Values estimated by a neural network for real and hypothetical materials

- Mn2Mg3Al3 (space group Immm): ML-r2SCAN, quasi-harmonic to first order direction-averaged linear expansion coefficient αL(300 K) computed with the r2SCAN functional 16.5 10⁻⁶/K
- SmYFe4Ge5 (space group C2/m): ML-r2SCAN, quasi-harmonic to first order direction-averaged linear expansion coefficient αL(300 K) computed with the r2SCAN functional 12.6 10⁻⁶/K
- barium cyanamide (space group Cmcm): ML-r2SCAN, quasi-harmonic to first order direction-averaged linear expansion coefficient αL(300 K) computed with the r2SCAN functional 15.9 10⁻⁶/K
- Mn3Ru (space group Fm-3m): ML-r²SCAN mean linear CTE at room temperature 12.1 10⁻⁶/K
- Nb4CrSi3 (space group I4/mcm): ML-r2SCAN, quasi-harmonic to first order direction-averaged linear expansion coefficient αL(300 K) computed with the r2SCAN functional 6.9 10⁻⁶/K
- TaCrNi5Pd5 (space group C2/m): ML-r2SCAN, quasi-harmonic to first order direction-averaged linear expansion coefficient αL(300 K) computed with the r2SCAN functional 11.5 10⁻⁶/K
- Ba3Tb4TeO11 (space group R32): ML-r²SCAN mean linear CTE at room temperature 8.8 10⁻⁶/K
- LiCaP (space group Pnma): ML-r²SCAN mean linear CTE at room temperature 16.4 10⁻⁶/K
- ditungsten carbide (space group Pbcn): ML-r²SCAN mean linear CTE at room temperature 5.1 10⁻⁶/K
- Ni3P2O8 (space group Cmce): ML-r2SCAN+U mean linear CTE at room temperature 7.2 10⁻⁶/K
- LiZnBS3 (space group Cc): ML-r2SCAN, quasi-harmonic to first order direction-averaged linear expansion coefficient αL(300 K) computed with the r2SCAN functional 10.6 10⁻⁶/K
- BaAgAuGe2 (space group P4/mmm): ML-r²SCAN mean linear CTE at room temperature 18.8 10⁻⁶/K